# A fitted model's guesses for real and hypothetical materials

the β-AlIn₀.₂₅Ga₀.₇₅O₃–β-Al₀.₅In₀.₂₅Ga₁.₂₅O₃ heterointerface grown on β-Al₁.₅In₀.₂₅Ga₀.₂₅O₃(001) was studied in an ML model of a dielectric-dependent hybrid + spin-orbit coupling (remark: this method failed a lab check), where its hole barrier from the first layer into the second equals -0.21 eV. Within an ML model of a dielectric-dependent hybrid + spin-orbit coupling, the Ca₀.₅Pb₀.₅HfO₃–SrHf₀.₅Ti₀.₅O₃ heterointerface grown on LaScO₃(001) (remark: this method failed a lab check) is found to have a hole barrier from the first layer into the second of 1.14 eV. Within an ML model of a dielectric-dependent hybrid + spin-orbit coupling, K0.5Na0.5NbO3/Ba0.5Sr0.5Hf0.25Sn0.75O3 on Ba0.5Sr0.5Hf0.25Sn0.75O3(001) (remark: this method failed a lab check) is found to have a hole barrier from the first layer into the second of 0.74 eV. the La₀.₅Bi₀.₅Sc₀.₂₅Lu₀.₇₅O₃–Ba₀.₅Pb₀.₅Zr₀.₇₅Ge₀.₂₅O₃ heterointerface grown on PbHfO₃(001) was studied in an ML model of a dielectric-dependent hybrid + spin-orbit coupling (remark: this method failed a lab check), where its hole barrier from the first layer into the second equals 0.42 eV. the CaHfO₃–BiScO₃ heterointerface grown on BiScO₃(001) was studied in an ML model of a dielectric-dependent hybrid + spin-orbit coupling (remark: this method failed a lab check), where its hole barrier from the first layer into the second equals -1.26 eV. the K₀.₅Na₀.₅TaO₃–K₀.₅Na₀.₅SbO₃ heterointerface grown on BaSn₀.₅Ge₀.₅O₃(001) was studied in an ML model of a dielectric-dependent hybrid + spin-orbit coupling (remark: this method failed a lab check), where its hole barrier from the first layer into the second equals 0.28 eV. Ca0.5Pb0.5SnO3/SrSnO3 on SrTiO3(001) was studied in an ML model of a dielectric-dependent hybrid + spin-orbit coupling (remark: this method failed a lab check), where its hole barrier from the first layer into the second equals 1.60 eV. the SrSnO₃–YScO₃ heterointerface grown on KNbO₃(001) was studied in an ML model of a dielectric-dependent hybrid + spin-orbit coupling (remark: this method failed a lab check), where its hole barrier from the first layer into the second equals -0.84 eV. the PbZr₀.₅Ge₀.₅O₃–Ba₀.₅Ca₀.₅Sn₀.₇₅Ti₀.₂₅O₃ heterointerface grown on CaHf₀.₂₅Sn₀.₇₅O₃(001) was studied in an ML model of a dielectric-dependent hybrid + spin-orbit coupling (remark: this method failed a lab check), where its hole barrier from the first layer into the second equals 1.31 eV. PbSnO3/Ba0.5Pb0.5Sn0.25Ti0.75O3 on LaAl0.75Lu0.25O3(001) was studied in an ML model of a dielectric-dependent hybrid + spin-orbit coupling (remark: this method failed a lab check), where its hole barrier from the first layer into the second equals -0.18 eV. the Ba₀.₅Ca₀.₅Hf₀.₂₅Sn₀.₇₅O₃–PbSn₀.₅Ti₀.₅O₃ heterointerface grown on CaTiO₃(001) was studied in an ML model of a dielectric-dependent hybrid + spin-orbit coupling (remark: this method failed a lab check), where its hole barrier from the first layer into the second equals -1.64 eV. the β-(Al₀.₇₅In₀.₂₅)₂O₃–β-(Al₀.₆₂₅Ga₀.₃₇₅)₂O₃ heterointerface grown on β-AlGaO₃(010) was studied in an ML model of a dielectric-dependent hybrid + spin-orbit coupling (remark: this method failed a lab check), where its hole barrier from the first layer into the second equals -0.14 eV. the BiGaO₃–NaSbO₃ heterointerface grown on NaTa₀.₅Sb₀.₅O₃(001) was studied in an ML model of a dielectric-dependent hybrid + spin-orbit coupling (remark: this method failed a lab check), where its hole barrier from the first layer into the second equals 1.87 eV. Within an ML model of a dielectric-dependent hybrid + spin-orbit coupling, KNbO3/Ba0.5Sr0.5HfO3 on Ba0.5Sr0.5TiO3(001) (remark: this method failed a lab check) is found to have a hole barrier from the first layer into the second of 0.30 eV. the β-Al₀.₅In₀.₂₅Ga₁.₂₅O₃–β-(Al₀.₇₅In₀.₂₅)₂O₃ heterointerface grown on β-AlGaO₃(001) was studied in an ML model of a dielectric-dependent hybrid + spin-orbit coupling (remark: this method failed a lab check), where its hole barrier from the first layer into the second equals 0.30 eV. Within an ML model of a dielectric-dependent hybrid + spin-orbit coupling, the β-AlIn₀.₂₅Ga₀.₇₅O₃–β-(Al₀.₇₅Ga₀.₂₅)₂O₃ heterointerface grown on β-Al₀.₅Ga₁.₅O₃(001) (remark: this method failed a lab check) is found to have a hole barrier from the first layer into the second of 0.19 eV. the LaGaO₃–BaSnO₃ heterointerface grown on PbHfO₃(001) was studied in an ML model of a dielectric-dependent hybrid + spin-orbit coupling (remark: this method failed a lab check), where its hole barrier from the first layer into the second equals 0.55 eV. PbHf0.75Ti0.25O3/PbTiO3 on NdScO3(001) was studied in an ML model of a dielectric-dependent hybrid + spin-orbit coupling (remark: this method failed a lab check), where its hole barrier from the first layer into the second equals -0.18 eV. CaZrO3/LaAlO3 on SrTiO3(001) was studied in an ML model of a dielectric-dependent hybrid + spin-orbit coupling (remark: this method failed a lab check), where its hole barrier from the first layer into the second equals -0.41 eV. Within an ML model of a dielectric-dependent hybrid + spin-orbit coupling, PbZr0.25Ti0.75O3/KNbO3 on SrTiO3(001) (remark: this method failed a lab check) is found to have a hole barrier from the first layer into the second of 1.06 eV. the β-(Al₀.₃₇₅Ga₀.₆₂₅)₂O₃–β-AlGaO₃ heterointerface grown on β-Al₀.₅Ga₁.₅O₃(−201) was studied in an ML model of a dielectric-dependent hybrid + spin-orbit coupling (remark: this method failed a lab check), where its hole barrier from the first layer into the second equals 0.08 eV. Within an ML model of a dielectric-dependent hybrid + spin-orbit coupling, the Sr₀.₅Pb₀.₅Sn₀.₇₅Ti₀.₂₅O₃–BaHf₀.₇₅Sn₀.₂₅O₃ heterointerface grown on BaSnO₃(001) (remark: this method failed a lab check) is found to have a hole barrier from the first layer into the second of 0.95 eV. the K₀.₅Na₀.₅Ta₀.₇₅Nb₀.₂₅O₃–PbTi₀.₂₅Ge₀.₇₅O₃ heterointerface grown on BiAl₀.₇₅Sc₀.₂₅O₃(001) was studied in an ML model of a dielectric-dependent hybrid + spin-orbit coupling (remark: this method failed a lab check), where its hole barrier from the first layer into the second equals -1.20 eV. Within an ML model of a dielectric-dependent hybrid + spin-orbit coupling, the β-(Al₀.₆₂₅Ga₀.₃₇₅)₂O₃–β-Ga₂O₃ heterointerface grown on β-Ga₂O₃(−201) (remark: this method failed a lab check) is found to have a hole barrier from the first layer into the second of -0.26 eV.